Machine-learning estimates, not calculations

Within ML-predicted HSE06, the germanium–silicon complex (Ge_Ga–Si_In) in CuAu-I ordered In0.5Ga0.5As [#115] (ordered arrangement of the alloy atoms) is found to have an Eb (Ge_Ga⁺ + Si_In⁺ ⇌ (Ge_Ga–Si_In)²⁺, positive means attraction) of -0.3 eV. The tellurium–chromium complex (Te_Si–Cr_i) in Si was studied in estimated HSE06, where its Eb (EF = Ev + Eg/2, positive means attraction) equals 0.11 eV. Within ML-predicted HSE06, the copper–manganese complex (Cu_i–Mn_i) in O1 Zn1 is found to have an Eb (neutral defects, positive means attraction) of 0.55 eV. Be on Zn's site next to Na on Zn's site in zinc-blende ZnSe [F-43m] was studied in ML-HSE06, where its Eb (neutral defects, positive means attraction) equals 0.17 eV.